ML estimates for possibly hypothetical materials (not first-principles results):

According to ML-DFT-r2SCAN, Mg8RhPd2 (C2/m) has a R(650 nm) of 70 %.
At the ML-DFT-r2SCAN level, Al6ZnGa2Cu3O16 (Fd-3m) shows a B of 216 GPa.
According to ML-DFT-r2SCAN, PbInAsO5 (P31) has a longitudinal e_max of 0.3 C/m².
At the ML-r2SCAN+rVV10 with HSE06 band edges level, Mg on Cu's site in Cu3TaTe4 (P-43m) (in the growth that favours it most) (remark: further charges may be stable) shows a ΔE_f(q = 0) with the Fermi energy at the VBM of 1.6 eV.
At the ML-DFT-r2SCAN level, CaMg7MnGa4P10 (R3m) shows a magnetic polarization J of 0.00 T.
At the ML-r2SCAN+rVV10 shifted to the HSE06 gap level, (NH4)2NbOF5 (C2/c) shows a double refraction for 589 nm light of 0.06.
At the ML-DFT-r2SCAN level, Mg2ZnMnO4 (Pc) shows a constant-volume specific heat (Cv, 298 K) of 0.66 kJ/(kg K).
According to ML-r2SCAN+rVV10 shifted to the HSE06 gap, KNa2CaCl6 (R3) has an estimated optical absorption onset relative to E_g of 0.03 eV.
According to ML-DFT-r2SCAN, Ca2AlGa3 (Cm) has a reflectance at the dip of 54 %.
At the ML-r2SCAN+U shifted to the HSE06 gap level, Sr2NiTaO6 (I4/m) shows a linear absorption coefficient (direct transitions, 589 nm) of 8 per μm.
At the ML-DFT-r2SCAN level, C7H8N2O3S (P-1) shows an energy spacing of the two uppermost valence bands of 0.07 eV.
According to ML-PBE0, CdNdNiTaO6 (P42/mmc) has a volume of 12 Å3/atom.
According to ML-DFT-r2SCAN, AlHfTaO6 (P42nm) has a constant-volume specific heat (Cv, 298 K) of 0.34 kJ/(kg K).
According to ML-DFT-r2SCAN, Sc2Y2O (P-43m) has a volume of 23 Å3/atom.
According to ML-DFT-r2SCAN, NiRh4Pd3 (Pmmm) has a normalized volume derivative of the magnetic moment, (V/M)(dM/dV) of 2.6.
At the ML-r2SCAN+U level, Mn3FeP6Se2O24 (R3) shows a ΔE_f with SOC of -2.0 eV per atom.
At the ML-DFT-r2SCAN level, Ho3AuSnS7 (P63) shows a highest figure of merit for piezoelectric energy harvesting of 2.3 GPa.
According to ML-r2SCAN+U, NiCo2Mn3(PO4)6 (P1) has an energy separation to the next valence band of the same spin of 0.15 eV.
At the ML-DFT-r2SCAN level, the (11-20) face of La3WSi6O18 (P3) (from the bulk band edges) shows an electron affinity (EA) of 2.1 eV.
At the ML-r2SCAN shifted to the HSE06 gap level, Zn8SiGe3O16 (R-3) shows a threshold energy for direct absorption of 1 per micrometer of 4.3 eV.
At the ML-DFT-r2SCAN level, La9AlIn2Ni6Pt (P-3m1) shows a lowest Drude plasma frequency of 2.1 eV.
At the ML-DFT-r2SCAN level, Sr4Cr3Pd2 (C2/m) shows a net spin moment of 0.00 μB/atom.
According to ML-DFT-r2SCAN, BaRhSnGe (P4/nmm) has a σ_abs/V for a small spherical nanoparticle in water at λ = 400–700 nm of 24 μm²/μm³.
At the ML-DFT-r2SCAN level, Li2Ca9P8N16 (P1) (at 300 K) shows a frequency at which the normalised accumulated lattice thermal conductivity reaches 90% of 215 cm-1.